Estimates from a network trained on simulations for possibly hypothetical materials.

ML-r2SCAN meta-GGA predicts that In₂Cs (space group P6₃/mmc) has a plasma frequency ω_p of 3.56 eV.
ML-r2SCAN+rVV10 gives Y₈SiTe₃Se₃ (space group R3̄m) a plasma frequency ω_p of 2.42 eV.
ML-r2SCAN meta-GGA gives AgSc₃N (space group C2/c) a plasma frequency ω_p of 2.05 eV.
ML-r2SCAN meta-GGA gives ZnGaAs₂Rh₂ (space group P4mm) a plasma frequency ω_p of 4.16 eV.
ML-r2SCAN meta-GGA predicts that Cu₂PdSc₈ (space group C2/m) has a plasma frequency ω_p of 1.56 eV.
ML-r2SCAN meta-GGA predicts that ZnNi₄C (space group Cmmm) has a plasma frequency ω_p of 3.59 eV.
ML-r2SCAN meta-GGA predicts that Al₆HfSc₂ (space group P6/mmm) has a plasma frequency ω_p of 4.62 eV.
ML-r2SCAN meta-GGA gives Th₄Pr₉Ca₈N₂₁ (space group P4̄m2) a plasma frequency ω_p of 1.61 eV.
ML-r2SCAN meta-GGA gives Pt₄Pd₈Ga₅InLa₂ (space group R3m) a plasma frequency ω_p of 3.80 eV.
ML-r2SCAN meta-GGA predicts that ZnHf₄C₂N (space group R3̄m) has an intraband plasma energy at the r2SCAN level of 3.48 eV.
ML-r2SCAN meta-GGA predicts that TaAgS₂ (space group P6₃/mmc) has a plasma frequency ω_p of 1.20 eV.
ML-r2SCAN+rVV10 gives Mo₂Bi₄Cr₃Cs₆As₁₀ (space group Pm) a plasma frequency ω_p of 1.28 eV.
ML-r2SCAN, from the Fermi surface gives In₂Pd₃Zr (space group P4/mmm) a ⟨ħω_p⟩ of 4.89 eV.
ML-r2SCAN meta-GGA gives Pd12Pt6Al (space group R-3) a plasma frequency ω_p of 3.80 eV.
ML-r2SCAN meta-GGA gives Mo₃Cr₃TiP₁₃ (space group Pbam) a plasma frequency ω_p of 1.53 eV.
ML-r2SCAN meta-GGA gives Nb₄Zr₉O₃ (space group P6₃/mmc) a plasma frequency ω_p of 2.07 eV.
ML-r2SCAN meta-GGA predicts that Ni₁₀Al₅Er₁₂SrBa₂ (space group P4/mmm) has a plasma frequency ω_p of 2.66 eV.
ML-r2SCAN meta-GGA gives Ga₄Ni₃MgBi₂ (space group P4̄m2) a plasma frequency ω_p of 4.75 eV.
ML-r2SCAN, from the Fermi surface predicts that CoCrUSi₂ (space group I4/mmm) has a ⟨ħω_p⟩ of 2.44 eV.
ML-r2SCAN meta-GGA predicts that InPd₂Cr (space group P4/mmm) has a plasma frequency ω_p of 3.75 eV.
ML-r2SCAN meta-GGA gives Sn₂Pd₂Sr (space group P2₁/m) an intraband plasma energy at the r2SCAN level of 4.62 eV.
ML-r2SCAN meta-GGA predicts that Ba2LaGa3SnMo2 (space group R3) has a plasma frequency ω_p of 1.62 eV.
ML-r2SCAN meta-GGA gives Zn₅Au₄Mn (space group P4/mmm) a plasma frequency ω_p of 7.08 eV.
ML-r2SCAN+rVV10 gives SrY₇Si₂Pt₆ (space group Cm) a plasma frequency ω_p of 2.26 eV.